Estimates, from a fitted model

Columns: ML-estimated highest optical mode frequency [meV]; ML-estimated melting point [kelvin]; ML-estimated characteristic Debye temperature [K]; ML-estimated formation enthalpy [eV/atom]; ML-estimated volume per atom [Å³/atom]
NiHfF6 is 81.6 1340 320 -3.34 14.5
Zn0.4Fe2.6O4 is 83.7 1682 540 -1.71 10.6
Ca3O9W2 [C2/c] is 114 1767 410 -2.87 12.6
Gd3In2Ga3Se12 is 33.3 1295 220 -1.24 26
Zr0.7Nb0.3C is 78.9 3444 720 -0.99 12.4
ClReO4 is 126 438 170 -1.10 18.0
FeErMgO4 [R-3m] is 84.0 1935 510 -2.91 11.8
Bi6Se is 15.8 605 120 -0.09 33
Mn2BaSe3 [Pnma] is 27.7 1542 220 -1.39 26
Hf2PRu is 48.6 2239 290 -1.03 16.9
HfN3 is 181 1705 430 -0.73 10.8
K2Pd0.2Pt0.8Br6 is 31.6 721 130 -1.14 30
Sr3NiN0.8613C0.0087 is 47.4 998 210 -0.41 28
NiH7ClO8 is 441 520 400 -0.78 9.0
TaNaGe3S9 is 59.8 1036 230 -0.69 24
SrSnGe3O9 is 114 1700 420 -2.19 14.2
ZrHf2Sr3O9 is 101 2931 490 -3.69 13.7
FeBa2Ge2S6O is 79.1 1313 250 -1.42 25
Al2Na2Ba2PO4F9 is 123 1240 400 -3.53 12.9
Ca2MgCrTe6 is 32.2 1131 180 -0.94 29
S4Cl2 [P2_1/c] is 64.8 299 170 -0.16 27
HfGeSe4 is 35.1 1279 210 -0.90 24
V4Pd3 is 37.1 1573 350 -0.20 14.1
Mg5HN3 is 130 1573 720 -0.84 11.6